Machine-learning estimates, not calculations

Within ML-HSE06, the nearest-neighbour pair of F at an interstitial site and the Li_i defect in monoclinic HfO2 (P21/c) is found to have a complex binding energy with E_F at the host's own trapped hole's level of 0.03 eV.

Within ML-predicted HSE06, interstitial Cr next to interstitial N in Si-I is found to have a binding energy (positive if they attract) (between neutral defects) of 2.17 eV.

Substitutional C on the Ga site and interstitial K side by side in β-Ga2O3 was studied in surrogate HSE06, where its pair binding energy (C_Ga(+1) + K_i(+1) + 2 e⁻ → C_Ga–K_i(0)) equals 0.81 eV.

A complex of Mn at an interstitial site and Al substituting for Ga at nearest-neighbour separation in wurtzite GaN was studied in estimated HSE06, where its fixed-charge binding energy (q = 0) equals 0.06 eV.

Within ML-predicted HSE06, the Fe_Si-Sn_Si pair in α-quartz SiO2 is found to have a binding energy (positive if they attract) (Fe_Si(0) + Sn_Si(0) → Fe_Si–Sn_Si(0)) of 0.18 eV.

As on O's site next to F on O's site in bixbyite In2O3 was studied in estimated HSE06, where its binding energy of the neutral pair equals 1.29 eV.

Within ML-estimated HSE06, a complex of substitutional Li on the B sublattice and a B atom at an interstitial site in hexagonal BN is found to have a charge-conserving binding energy for Li_B(-2) + B_i(+1) → Li_B–B_i(-1) of 4.04 eV.

The nearest-neighbour configuration of the O monovacancy and Zr substituting for Zn in wurtzite ZnO was studied in ML-HSE06, where its fixed-charge binding energy (q = +2) equals -0.3 eV.

A nearest-neighbor pair of a Ti atom occupying a Si site and a Mg_Si substitution in 3C-SiC was studied in estimated HSE06, where its complex binding energy, Mg_Si(-1) + Ti_Si(0) → Mg_Si–Ti_Si(-1) equals 0.11 eV.